These calculated values have been blurred a little, so none is exact

According to approximate hybrid DFT (HSE06), the H-O pair (H_{i}–O_{i}) in ferroelectric orthorhombic hafnium(IV) oxide has a binding energy of the complex (> 0 is attractive) for H_{i}• + O_{i}• ⇌ (H_{i}-O_{i})•• of -0.53 eV.